Predictions of a model fitted to DFT for known or invented materials (not simulated directly):

Calculations on substitutional Si on the Al site in aluminum nitride (Fm-3m, cubic) with ML-HSE (remark: further charges may be stable) yield a (0/1+) thermodynamic transition level above the valence band edge of 5.37 eV.
Calculations on the Bi2MoZr6(10-10) surface (P-62m, hexagonal) with ML-r²SCAN yield a work function φ of 3.64 eV.
Calculations on Ge/Ge0.875Si0.125, (001) orientation, at the in-plane lattice constant of In0.1875Ga0.8125As with ML-HSE06+SOC (remark: this method failed a lab check) yield a conduction band offset ΔEc (positive if lower in the first layer) of 0.04 eV.
Calculations on monolayer SnS2 on Sn(100) with ML-r²SCAN+rVV10 with HSE06 band edges (remark: this method failed a lab check) yield an n-type Schottky barrier of 0.20 eV.
With ML-r²SCAN, we obtain for AsBi2CoHf5Ti4 (P21/m, monoclinic) a free-carrier plasma frequency of 2.03 eV.
With ML-HSE06+SOC, we obtain for Al0.9375Ga0.0625P0.75Sb0.25/Al0.625Ga0.375As0.8125P0.1875, (001) orientation, at the in-plane lattice constant of GaAs (remark: this method failed a lab check) a conduction band offset ΔEc (positive if lower in the first layer) of 0.31 eV.
Calculations on a vacant Se site in Be2MgSe3 (Cc, monoclinic) with ML-r²SCAN with HSE06 band edges (remark: further charges may be stable) yield a (0/1+) thermodynamic transition level above the valence band edge of 2.07 eV.
With ML-r²SCAN+rVV10, we obtain for the O4Pb5(210) surface (P4/nmm, tetragonal) a work function φ of 3.51 eV.